RaSr₃Se₄ (P4/mmm) was studied in ML-r2SCAN+rVV10, where its elastic constant (C11) equals 80 GPa. Sr₃Zr₉Ga₁₆Ge₆Pd₂ (P3̄m1) was studied in ML-r2SCAN, where its elastic constant (C11) equals 188 GPa. Within ML-r2SCAN+rVV10, AgSnAs₂ (I4̄2d) is found to have an elastic constant (C11) of 65 GPa. Within ML-r2SCAN+rVV10, LaBaSb₄ (Pm) is found to have an elastic constant (C11) of 72 GPa.